Estimated by a model fitted to DFT

| crystal | space group | case | method | remark | result |
|---|---|---|---|---|---|
| wurtzite AlN | P63mc | nearest-neighbor pair of a Li_Al substitution and a Fe_Al substitution | estimated HSE06 | shallow levels aren't counted | thermodynamic -1/-2 level above the valence band 1.94 eV |
| cubic Y2O3 | - | Zn_Y-V_Y pair | ML-predicted HSE06 | shallow levels aren't counted | transition level above valence band (-2/-3) 2.22 eV |
| hexagonal La2O3 | - | C on La's site next to F on O's site | ML-predicted HSE06 | shallow levels aren't counted | +2/-2 thermodynamic level (from VBM) 3.91 eV |
| monoclinic ZrO2 | - | nearest-neighbor pair of N in place of one O atom and Mn replacing a Zr atom | estimated HSE06 | shallow levels aren't counted | ε(-1/-2) − E_V 2.42 eV |
| HfO2 | Pca21 | single Nb atom replacing Hf immediately neighbouring the B-on-Hf substitution | ML-predicted HSE06 | shallow levels aren't counted | thermodynamic +1/0 level above the valence band 0.98 eV |
| zinc-blende ZnS | - | complex of an iron atom at an interstitial site and an extra, interstitial potassium atom | estimated HSE06 | shallow levels aren't counted | +1/-1 level, VBM-referenced 3.13 eV |
| anatase TiO2 | - | N at an interstitial site in the first coordination shell of the Br_O substitutional defect | ML-estimated HSE06 | shallow levels aren't counted | +2/+1 ionization level above the VBM 2.28 eV |
| zinc-blende GaAs | F-43m | Ga substituting for As immediately neighbouring Sc on the Ga sublattice | surrogate HSE06 | shallow levels aren't counted | transition level above valence band (-1/-2) 0.9 eV |
| β-Ga2O3 | - | Ca on Ga's site next to Lu on Ga's site | ML-estimated HSE06 | shallow levels aren't counted | thermodynamic charge transition level (0/-1) from the valence band 0.84 eV |
| hafnon (HfSiO4) | - | 1NN complex of a vacant O site with the Ga_Si substitutional defect | ML-HSE06 | shallow levels aren't counted | ε(+2/+1) − E_V 0.43 eV |
| tetragonal SrTiO3 | - | first-neighbour pair formed by Sc occupying one Ti site and a single Zr atom replacing Sr | estimated HSE06 | shallow levels aren't counted | thermodynamic +1/0 level above the valence band 3.24 eV |
| diamond cubic Si | Fd-3m | complex of gold substituting for silicon and a copper interstitial | ML-estimated HSE06 | shallow levels aren't counted | +1/0 ionization level above the VBM 0.31 eV |
| wurtzite GaN | P63mc | interstitial Cu beside Li substituting for Ga | ML-HSE06 | shallow levels aren't counted | ε(0/-1) − E_V 1.78 eV |
| α-quartz SiO2 | - | C-on-O substitution immediately neighbouring substitutional Cu on the Si site | surrogate HSE06 | shallow levels aren't counted | transition level above valence band (-1/-2) 5.93 eV |
| 3C-SiC | F-43m | V_C-Fe_i pair | ML-estimated HSE06 | shallow levels aren't counted | +1/0 thermodynamic level (from VBM) 1.77 eV |
| cubic Sc2O3 | Ia-3 | single In atom replacing Sc and F at a site normally held by O on neighbouring sites | surrogate HSE06 | shallow levels aren't counted | transition level above valence band (+1/-1) 4.8 eV |
| bixbyite In2O3 | - | extra Mn atom between lattice sites and the Zn_In substitutional defect on neighbouring sites | estimated HSE06 | shallow levels aren't counted | E(+3/+2) − E_VBM 0.78 eV |
| wurtzite ZnO | P63mc | Te in place of one O atom beside Sr replacing a Zn atom | ML-predicted HSE06 | shallow levels aren't counted | transition level above valence band (+1/0) 0.7 eV |
| cubic BAs | F-43m | Ge on B's site next to interstitial vanadium (V, which isn't a vacancy) | ML-estimated HSE06 | shallow levels aren't counted | transition level above valence band (+2/+1) 0.85 eV |
| β-Si3N4 | - | complex of lithium substituting for silicon and a Mg_Si substitution | surrogate HSE06 | shallow levels aren't counted | transition level above valence band (-3/-4) 2.92 eV |
| alpha-Al2O3 | R-3c | complex of Fe occupying one Al site and La on the Al sublattice at nearest-neighbour separation | estimated HSE06 | shallow levels aren't counted | +2/+1 thermodynamic level (from VBM) 0.59 eV |
| Hf0.5Zr0.5O2 in hafnia's polar orthorhombic form, with Hf and Zr in alternate (001) planes | - | single Cd atom replacing Zr in the first coordination shell of Fe at an interstitial site | ML-estimated HSE06 | shallow levels aren't counted | transition level above valence band (+2/+1) 1.28 eV |
| cassiterite (SnO2) | - | complex of a Li_Sn substitution and the Sn vacancy | ML-estimated HSE06 | shallow levels aren't counted | +1/0 thermodynamic level (from VBM) 0.77 eV |
| bulk 2H-MoS2 | - | F_S-Te_S complex | surrogate HSE06 | shallow levels aren't counted | 0/-1 level, VBM-referenced 1.18 eV |
| zinc-blende AlAs | - | Co interstitial directly beside Cu occupying one Al site | estimated HSE06 | shallow levels aren't counted | E(+1/0) − E_VBM 0.05 eV |
| orthorhombic Si2N2O | - | Cl on O's site next to Li on Si's site | ML-predicted HSE06 | shallow levels aren't counted | ε(-2/-4) referenced to the valence band edge 6.44 eV |
| alpha-quartz GeO2 | P3121 | one Te atom in place of a host O atom immediately neighbouring Sn at a site normally held by Ge | ML-estimated HSE06 | shallow levels aren't counted | +4/+3 level, VBM-referenced 0.35 eV |
| zinc-blende GaP | F-43m | interstitial N beside interstitial Cu | ML-predicted HSE06 | shallow levels aren't counted | +1/0 level relative to the VBM 0.45 eV |
| α-CaF2 | - | N on F's site next to a vacancy of Ca | estimated HSE06 | shallow levels aren't counted | transition level above valence band (-3/-4) 5.99 eV |
| crystalline InGaZnO4, with Ga and Zn ordered in rows | - | As atom occupying an O site next to Ta replacing a Zn atom | estimated HSE06 | shallow levels aren't counted | energy of the +4/+3 transition above the valence band top 0.91 eV |
| bulk hexagonal BN | - | As at a site normally held by N as a nearest neighbour of the Cl_i defect | estimated HSE06 | shallow levels aren't counted | ε(+1/0) referenced to the valence band edge 3.48 eV |
| C | Fd-3m | interstitial Co next to interstitial Li | ML-predicted HSE06 | shallow levels aren't counted | thermodynamic charge transition level (0/-1) from the valence band 5.25 eV |